Values estimated by a neural network for real and hypothetical materials (not calculations)

SnP₃/c-BN (001) was studied in ML-r2SCAN with HSE06 band edges (remark: this method failed a lab check), where its E_c − E_F at the interface equals 3.00 eV.